Rough figures, taken from calculations and perturbed at random

compound	symmetry	system	theory	remark	result
4H-SiC	-	C_Si-Si_C pair	approximate HSE06	-	complex binding energy with E_F at the conduction band's bottom 2.03 eV
wurtzite GaN	P63mc	In substituting for Ga as a nearest neighbour of a vacancy left by a missing Ga atom	approximate HSE06	In_Ga–v_Ga can rearrange into a lower defect	transition level above valence band (-1/-2) 1.73 eV
HfO2	Pca21	substitutional F on the O site adjacent to a single Hf vacancy	approximate HSE06	F_O–v_Hf(+1) can rearrange into a lower defect; the host may rearrange around F_O–v_Hf(+1); the host may rearrange around F_O–v_Hf(0); F_O–v_Hf can rearrange into a lower defect	transition level above valence band (+1/0) 1.24 eV
cubic Y2O3	-	Ca occupying one Y site immediately neighbouring the V_O defect	approximate HSE06	-	transition level above valence band (0/-1) 4.07 eV
argutite (GeO2)	-	V_O defect paired with a vacancy on the O sublattice at nearest-neighbour distance	approximate HSE06	-	neutral complex dissociation energy 1.23 eV
silicon	-	nearest-neighbor pair of substitutional B on the Si sublattice and an Al atom occupying a Si site	approximate HSE06	-	association energy for Al_Si(-1) + B_Si(-1) + h⁺ → Al_Si–B_Si(-1) 0.24 eV
monoclinic Ga2O3	-	1NN complex of substitutional N on the O site with the H interstitial	approximate HSE06	-	binding energy associated with N_O(-1) + H_i(+1) → N_O–H_i(0) 1.66 eV
hafnon, HfSiO4	-	complex of the P_Si substitutional defect and Y substituting for Hf at nearest-neighbour separation	approximate HSE06	some electrons of P_Si–Y_Hf(-4) may be the host's own; P_Si–Y_Hf(-4) may not be converged; some electrons of P_Si(-5) may be the host's own; P_Si(-5) may not be converged	binding energy for E_F pinned at the conduction band's bottom -1.23 eV